# Neural-network predictions for materials that may not exist

Calculations on cubic NdCu3Ga4O12 (space group #204) with ML-r²SCAN yield an orientation-averaged linear expansion coefficient α(300 K) of 7.6 10⁻⁶/K.

Calculations on glassy (Y2O3)0.9(In2O3)0.06(La2O3)0.04 with ML-r²SCAN (remark: a learned potential made the glass) yield a static dielectric constant of 18.4.

With an ML model of the study of adsorption in HSE06+D4 (starting from r2SCAN's structures), we obtain for the (101) surface of AgZn2InS4 (space group I-42m) a F adsorption energy (HSE06+D4) of 0.82 eV.

With ML-HSE06 with spin–orbit coupling, we obtain for the InxGa1−xAs (x = 0.5625)/In0.4375Al0.5625P0.625Sb0.375 interface, coherently strained to (001)-oriented InAs (remark: this method failed a lab check) a ΔEc (second layer relative to the first layer) of 0.93 eV.

Calculations on the (100) surface plane of orthorhombic ScNiB2 (space group #62) with ML-r²SCAN yield a surface energy of 2.56 J/m².

Calculations on P on O's site in BaO (space group Fm-3m) (in the growth that favours it most) with ML-r2SCAN with HSE06 band edges (remark: further charges may be stable) yield a defect formation energy with EF halfway between the VBM and CBM of 2.35 eV.

Calculations on tetragonal Fe5Si6Ge3P (space group #83) with ML-r²SCAN yield a bulk elastic modulus of 174 GPa.

Calculations on LaGa7Ti6O24 (space group P1) with ML-HSE yield an estimated band gap of 4.77 eV.